Formula & Functional & Remark & Work of separation with slabs frozen at the interface geometry [J m-2] \\
\hline
AlLu in contact with a-HfO$_2$ & ML-r2SCAN & a learned potential made the glass & 3.29 \\